Predictions of a model fitted to DFT for known or invented materials (not first-principles results)

formula, space group, system, theory, remark, result
Ni2CaSi2, No. 139, -, ML-DFT (r2SCAN), without LO-TO splitting, highest phonon wavenumber at q = 0 (without LO–TO splitting) 368 cm^-1
TlAu2PtSe4, Iba2, -, ML-r2SCAN+rVV10, -, estimated E_gap 0.00 eV
Hf4CuSi4 on InGaP2(001), -, -, ML-r2SCAN with HSE06 band edges, this method failed a lab check, Schottky barrier to the conduction band 0.76 eV
ZnB2O4, No. 122, "neutral vacancy on the oxygen sublattice, at the O-rich extreme", ML-DFT (r2SCAN), -, E_f 5.91 eV
tetragonal Hf2Si (001) with a cubic Ir (100) overlayer, -, -, ML-r2SCAN+rVV10, this method failed a lab check, work per unit area to separate the interface into two free surfaces 6.96 J/m^2
Pr5Si2O17Se3F, No. 2, interstitial hydrogen, ML-r2SCAN with HSE06 band edges, further charges may be stable; 4f levels left out, charge-state transition level (+1/0) referenced to the VBM 3.27 eV
Ba (110) deposited on rock salt-type NaF (001), -, -, ML-r2SCAN+rVV10, this method failed a lab check, reversible work per unit area to separate the interface into two free surfaces 0.24 J/m^2
BZnO2F, No. 99, -, ML-r2SCAN+D4, -, ΔHf -2.36 eV per atom
ZrMo6S8, R-3, -, ML-hybrid DFT (HSE06), -, estimated E_gap 0.38 eV
MgCaK2P2, No. 72, potassium self-interstitial, ML-r2SCAN+rVV10 with HSE06 band edges, further charges may be stable, charge-state transition level (0/-1) referenced to the VBM 2.38 eV
Au (111) deposited on rhombohedral trifluoride-type AlF3 (10−10), -, -, ML-r2SCAN+rVV10 with HSE06 band edges, -, Schottky barrier to the conduction band 2.91 eV
Mo2TaY5O16 (11-1) surface, No. 13, from the bulk band edges, ML-DFT (r2SCAN), -, ionisation energy 6.95 eV
Ba5Bi5O13, C2, -, ML-r2SCAN+U, -, CBM effective mass 0.83 m₀
AuCuSiSe3 (010) surface, No. 9, -, ML-r2SCAN+rVV10, -, surface energy γ 0.44 J/m^2
cryolite-type ScNa3Cl6, -, scandium self-interstitial, ML-hybrid DFT (HSE06), further charges may be stable, charge-state transition level (+1/0) referenced to the VBM 5.05 eV
amorphous Ti0.44La0.39Hf0.17O1.805, -, -, ML-r2SCAN+rVV10, a learned potential made the glass, gravimetric density 5.91 g cm⁻³
Fe3Cr2Ga, P4/mmm, (110) surface, ML-DFT (r2SCAN), -, work function 4.63 eV
amorphous Ge40S54Sb6, -, -, ML-r2SCAN+D3, a learned potential made the glass, form. energy -0.20 eV per atom
BaMgSiS4, Cccm, Ba vacancy, ML-r2SCAN+rVV10 with HSE06 band edges, further charges may be stable, charge-state transition level (+1/0) referenced to the VBM 0.48 eV
NaAgS, P4/nmm, -, ML-r2SCAN+rVV10, -, "κL (avg., isotopically pure, 300 K, r2SCAN-BTE) 0.83 W m-1 K-1"
ZnCa7Na8P8, No. 1, absolute temperature 300 K, ML-DFT (r2SCAN), -, κL (isotopically pure) 1.28 W m-1 K-1
PtZn3O5, No. 12, "Zn–Pt antisite pair, charge: 0", ML-DFT (r2SCAN), -, site-exchange energy for two neighboring atoms 0.94 eV
monolayer InSe on Rh(100), -, -, ML-r2SCAN+rVV10 with HSE06 band edges, this method failed a lab check, Schottky barrier to the conduction band 0.70 eV
Fm-3m Cu(111) on Cmcm Ta3N5(001), -, -, ML-r2SCAN+rVV10 with HSE06 band edges, this method failed a lab check, Schottky barrier to the conduction band 0.42 eV
RhAcSrS4, No. 14, -, ML-DFT (r2SCAN), -, ΔHf -1.77 eV per atom
In3Sc (101) surface, No. 139, -, ML-DFT (r2SCAN), -, work function 4.13 eV
Al4Cs2O7, No. 2, -, ML-DFT (r2SCAN), without LO-TO splitting, highest phonon wavenumber at q = 0 (without LO–TO splitting) 955 cm^-1
trigonal CuScS2 (11-20) contacted by tetragonal TiAl3 (001), -, -, ML-r2SCAN+rVV10 with HSE06 band edges, this method failed a lab check, Schottky barrier to the conduction band 0.57 eV
Zn4Ta3Mg7La2Ca, No. 44, -, ML-DFT (r2SCAN), -, ΔHf -0.03 eV per atom
AuScSb2 (111) surface, No. 129, -, ML-DFT (r2SCAN), -, adsorption energy E_ads of F at the r2SCAN level -1.68 eV
orthorhombic OsP2 (101)/tetragonal Sr2TiO4 (001) junction, -, -, ML-r2SCAN+rVV10 with HSE06 band edges, -, barrier height for holes going from OsP2 to Sr2TiO4 2.80 eV
amorphous Al59Si37Te4 oxide, -, -, ML-r2SCAN with HSE06's shift, a learned potential made the glass; this method failed a lab check, estimated optical band gap (Tauc) 5.43 eV